Surrogate-model predictions

{"compound": "TaNi₂(001) (I4/mmm)/titanium carbide (100) (Fm-3m)", "method": "ML-predicted r2SCAN+rVV10", "W_sep [J m⁻²]": 4.38}
{"compound": "Hf₅Al₃N(0001) (P6₃/mcm)/titanium silicon carbide (0001) (P6₃/mmc)", "method": "ML-predicted r2SCAN+rVV10", "W_sep [J m⁻²]": 4.04}
{"compound": "Sc(0001) on N-ended TaN(10−12) (tungsten carbide structure)", "method": "ML-predicted r2SCAN+rVV10", "remark": "this method has passed no lab check, and failed one on pairs that react", "W_sep [J m⁻²]": 4.18}
{"compound": "lanthanum oxyfluoride (100) (P4/nmm)/InGaP₂(100) (P-4m2) [zincblende (110)]", "method": "ML-predicted r2SCAN+rVV10", "W_sep [J m⁻²]": 1.35}
{"compound": "Ba₂ZrO₄(001) (I4/mmm)/silver sulfate (001) (Fddd)", "method": "ML-predicted r2SCAN+rVV10", "W_sep [J m⁻²]": 0.88}
{"compound": "P6/mmm YSi2(10-10) on P21/c MoO2(010)", "method": "ML-predicted r2SCAN+rVV10", "W_sep [J m⁻²]": 1.94}
{"compound": "Pt₂Si₃(0001) (P6₃/mmc)/Cr₃C(010) (Pnma)", "method": "ML-predicted r2SCAN+rVV10", "W_sep [J m⁻²]": 4.94}
{"compound": "TmIn₃(100) (Pm-3m)/rubidium tetrafluoroaluminate (001) (P4/mbm)", "method": "ML-predicted r2SCAN+rVV10", "remark": "this method failed a lab check: work of separation", "W_sep [J m⁻²]": 0.27}
{"compound": "ErMg(111) (Pm-3m)/IrGe(101) (Pnma)", "method": "ML-predicted r2SCAN+rVV10", "W_sep [J m⁻²]": 3.46}
{"compound": "I4/mmm Na2HgO2(001) on Aea2 Si2CN4(100)", "method": "ML-predicted r2SCAN+rVV10", "W_sep [J m⁻²]": 1.15}
{"compound": "lanthanum oxysulfide (01-11) (P-3m1)/calcium bromide (110) (Pnnm)", "method": "ML-predicted r2SCAN+rVV10", "W_sep [J m⁻²]": 0.39}
{"compound": "tungsten(110) (Im-3m)/strontium molybdate (101) (I4₁/a)", "method": "ML-predicted r2SCAN+rVV10", "remark": "this method failed a lab check: work of separation", "W_sep [J m⁻²]": 0.84}
{"compound": "magnesium(0001) (P6₃/mmc)/magnesium germanium nitride (010) (Pna2₁)", "method": "ML-predicted r2SCAN+rVV10", "remark": "this method failed a lab check: work of separation", "W_sep [J m⁻²]": 1.48}
{"compound": "dititanium oxide (10-10) (P-3m1)/magnesium germanium phosphide (001) (I-42d)", "method": "ML-predicted r2SCAN+rVV10", "remark": "this method failed a lab check: work of separation", "W_sep [J m⁻²]": 3.41}
{"compound": "tungsten disilicide (101) (I4/mmm)/Nb₃Te₄(10-10) (P6₃/m)", "method": "ML-predicted r2SCAN+rVV10", "W_sep [J m⁻²]": 1.58}
{"compound": "bismuth vanadate (010) (C2/c)/Bi₁₂GeO₂₀(100) (I23)", "method": "ML-predicted r2SCAN+rVV10", "W_sep [J m⁻²]": 0.79}
{"compound": "indium(101) (I4/mmm)/molybdenum disulfide (0001) (R3m)", "method": "ML-predicted r2SCAN+rVV10", "remark": "this method failed a lab check: work of separation", "W_sep [J m⁻²]": 0.47}
{"compound": "Nb₃Si(110) (P4₂/n)/ruthenium diarsenide (010) (Pnnm)", "method": "ML-predicted r2SCAN+rVV10", "remark": "this method failed a lab check: work of separation", "W_sep [J m⁻²]": 3.88}
{"compound": "aluminum(100) (Fm-3m)/BaNbO₃(110) (Pm-3m)", "method": "ML-predicted r2SCAN+rVV10", "W_sep [J m⁻²]": 1.43}
{"compound": "NdZn(111) (Pm-3m)/barium disilicate (100) (Pnma)", "method": "ML-predicted r2SCAN+rVV10", "remark": "this method failed a lab check: work of separation", "W_sep [J m⁻²]": 1}
{"compound": "tantalum trisulfide (10-1) (P2₁/m)/gallium selenide (0001) (P6₃/mmc)", "method": "ML-predicted r2SCAN+rVV10", "remark": "this method failed a lab check: work of separation", "W_sep [J m⁻²]": 0.21}
{"compound": "molybdenum(110) (Im-3m)/copper(I) iodide (10-10) (P6₃mc)", "method": "ML-predicted r2SCAN+rVV10", "remark": "this method failed a lab check: work of separation", "W_sep [J m⁻²]": 2.1}
{"compound": "barium orthotitanate (001) (P2₁/c)/bismuth vanadate (110) (C2/c)", "method": "ML-predicted r2SCAN+rVV10", "W_sep [J m⁻²]": 0.94}
{"compound": "yttrium hexaboride (110) (Pm-3m)/boron(11-20) (R-3m)", "method": "ML-predicted r2SCAN+rVV10", "remark": "this method failed a lab check: work of separation", "W_sep [J m⁻²]": 2.5}
{"compound": "scandium diboride (0001) (P6/mmm)/manganese arsenide (10-10) (P6₃/mmc)", "method": "ML-predicted r2SCAN+rVV10", "W_sep [J m⁻²]": 2.86}
{"compound": "CoSn(0001) (P6/mmm)/lanthanum(110) (Fm-3m)", "method": "ML-predicted r2SCAN+rVV10", "W_sep [J m⁻²]": 3.21}
{"compound": "titanium trialuminide (101) (I4/mmm)/Mg₂PN₃(100) (Cmc2₁)", "method": "ML-predicted r2SCAN+rVV10", "remark": "this method failed a lab check: work of separation", "W_sep [J m⁻²]": 1.66}
{"compound": "Pm-3m TbMg(110) on I41/amd In2S3(001)", "method": "ML-predicted r2SCAN+rVV10", "remark": "this method failed a lab check: work of separation", "W_sep [J m⁻²]": 2.16}
{"compound": "lanthanum(100) (Fm-3m)/potassium bromide (110) (Fm-3m)", "method": "ML-predicted r2SCAN+rVV10", "remark": "this method failed a lab check: work of separation", "W_sep [J m⁻²]": 0.46}
{"compound": "P4/mmm FePt(001) on I4/mcm Cr5B3(101)", "method": "ML-predicted r2SCAN+rVV10", "W_sep [J m⁻²]": 5.78}
{"compound": "P63/mmc AuSn(10-11) on Fm-3m ThSe(100)", "method": "ML-predicted r2SCAN+rVV10", "W_sep [J m⁻²]": 1.49}
{"compound": "PtCoO₂(01-12) (R-3m)/beryllium(0001) (P6₃/mmc)", "method": "ML-predicted r2SCAN+rVV10", "W_sep [J m⁻²]": 2.79}